Estimated by a model fitted to DFT

According to estimated HSE06, Ga on P's site next to Mn on In's site in zinc-blende InP (remark: shallow levels aren't counted) has a CBM-referenced depth of ε(+3/+1) of 1.19 eV.

At the surrogate HSE06 level, the Fe_Zn-W_In complex in InGaZnO4 [P2/m] (an ordered alloy) shows a charge-conserving binding energy for Fe_Zn(0) + W_In(+2) → Fe_Zn–W_In(+2) of 0.14 eV.

According to surrogate r2SCAN, Be migration by the vacancy mechanism in ZnS [F-43m] (zinc-blende, on Zn's site, paired with a vacancy of Zn, charge -2) has a diffusion barrier of 1.57 eV.

According to ML-HSE06, a Fe_i interstitial next to an extra, interstitial manganese atom in diamond cubic Si [Fd-3m] has an association energy for Fe_i(+1) + Mn_i(+1) → Fe_i–Mn_i(+2) of 0.24 eV.

According to ML-predicted r2SCAN, iron migration by the interstitial mechanism in C [Fd-3m] (diamond-cubic, charge 0) has a hopping barrier for long-range diffusion of 1.97 eV.

According to ML-estimated HSE06, In substituting for W with one Ta atom in place of a host W atom as its nearest neighbour in 2H-WS2 (remark: shallow levels aren't counted) has a transition level above valence band (-1/-2) of 0.38 eV.

At the estimated HSE06 level, an empty Hf lattice site next to Lu on the Hf sublattice in monoclinic HfO2 [P21/c] (remark: shallow levels aren't counted) shows a CBM-referenced depth of ε(0/-1) of 4.59 eV.

At the ML-estimated HSE06 level, the nearest-neighbour configuration of an empty O lattice site and a single Ba atom replacing In in bixbyite In2O3 [Ia-3] shows a reaction energy gain for Ba_In(0) + v_O(+2) → Ba_In–v_O(+2) of 0.9 eV.

At the ML-HSE06 level, B on the Si site paired with substitutional Mg on the Si sublattice in orthorhombic Si2N2O shows a charge-neutral pair binding energy of 1.44 eV.

According to ML-HSE06, a complex of the Ta-on-Sr substitution and an extra Mn atom between lattice sites at nearest-neighbour separation in tetragonal SrTiO3 [I4/mcm] (remark: shallow levels aren't counted) has a transition level below conduction band (+2/+1) of 0.32 eV.

At the ML-predicted HSE06 level, P on O's site next to Se on O's site in rutile SnO2 (remark: shallow levels aren't counted) shows a E_C − ε(+1/0) of 0.55 eV.

According to ML-HSE06, a nearest-neighbor pair of a P_Si substitution and carbon at a germanium site in zinc-blende SiGe (an ordered alloy) (remark: shallow levels aren't counted) has a ε(+1/0) − E_V of 0.67 eV.

At the ML-predicted HSE06 level, B on Si's site next to La on C's site in 4H-SiC (remark: shallow levels aren't counted) shows a ε(0/-1) − E_V of 2.08 eV.

According to ML-predicted r2SCAN, Ru on interstitial sites carrying total charge +3 in BN (hexagonal) has a rate-limiting migration barrier of 0.88 eV.

According to ML-predicted HSE06, B on Ga's site next to Ge on Ga's site in zinc-blende GaAs [F-43m] has a binding energy for B_Ga(0) + Ge_Ga(+1) → B_Ga–Ge_Ga(+1) of -0.03 eV.

According to surrogate r2SCAN, diffusing Hf interstitials in the +1 charge state in SiO2 (α-quartz) has a diffusion barrier of 1.02 eV.

At the ML-HSE06 level, a carbon atom occupying a gallium site next to silicon on the gallium site in beta-Ga2O3 [C2/m] (remark: shallow levels aren't counted) shows a transition level above valence band (+2/0) of 4.07 eV.

According to ML-estimated HSE06, the Hf_Ga-Li_i complex in wurtzite GaN [P63mc] has a binding energy (positive if they attract) (Fermi level at the valence band's top) of -0.39 eV.

According to surrogate HSE06, a single O interstitial adjacent to the Ga_Hf substitutional defect in Hf0.5Zr0.5O2 in hafnia's polar orthorhombic form, with Hf and Zr in alternate (001) planes has a charge-conserving binding energy for Ga_Hf(0) + O_i(+2) → Ga_Hf–O_i(+2) of 0.95 eV.

According to ML-estimated HSE06, interstitial H next to interstitial vanadium (V, which isn't a vacancy) in MgO [Fm-3m] (remark: shallow levels aren't counted) has an acceptor level (0/-) above Ev of 6.31 eV.

At the ML-estimated HSE06 level, a complex of Ge at a Si site and Y replacing a Si atom in β-Si3N4 shows a neutral binding energy of 0.07 eV.

According to ML-predicted HSE06, Sc on Ti's site next to Zn on Ti's site in anatase TiO2 [I41/amd] has a neutral complex dissociation energy of 0.54 eV.

At the ML-estimated HSE06 level, a nearest-neighbor pair of interstitial Cu and a V_O vacancy in α-Al2O3 (remark: shallow levels aren't counted) shows a position of the +1/0 level above the VBM of 6.73 eV.

At the ML-estimated HSE06 level, N at a site normally held by O directly beside P substituting for O in monoclinic ZrO2 [P21/c] (remark: shallow levels aren't counted) shows a thermodynamic charge transition level (+8/+6) from the valence band of 0.6 eV.

According to ML-predicted HSE06, C on Zr's site next to Y on Si's site in zircon, ZrSiO4 (remark: shallow levels aren't counted) has a thermodynamic charge transition level (+3/+2) from the valence band of 0.12 eV.

At the ML-estimated HSE06 level, one La atom in place of a host O atom paired with interstitial O at nearest-neighbour distance in hexagonal La2O3 shows a binding energy (attraction positive) for La_O(+3) + O_i(-2) → La_O–O_i(+1) of 2.62 eV.

At the estimated HSE06 level, the nearest-neighbour configuration of Cu occupying one Al site and the C_As substitutional defect in zinc-blende AlAs shows a reaction energy gain for C_As(-1) + Cu_Al(-2) → C_As–Cu_Al(-3) of -1.05 eV.

According to estimated HSE06, N_i(0) in zinc-blende CdTe has a hopping barrier for long-range diffusion of 0.94 eV.

At the ML-HSE06 level, O on N's site next to O on N's site in wurtzite AlN shows a pair binding energy (O_N(+1) + O_N(+1) → O_N–O_N(+2)) of -0.59 eV.

According to ML-predicted HSE06, C on O's site next to a vacancy of Y in cubic Y2O3 [Ia-3] (remark: shallow levels aren't counted) has an energy of the 0/-1 transition above the valence band top of 3.57 eV.

At the ML-HSE06 level, a complex of a Ga_Sb substitution and a Na atom occupying a Ga site in cubic GaSb shows a charge-neutral pair binding energy of 0.93 eV.

According to ML-predicted HSE06, a F atom occupying a Ca site paired with substitutional P on the F sublattice in cubic CaF2 (remark: shallow levels aren't counted) has a transition level above valence band (+1/0) of 4.48 eV.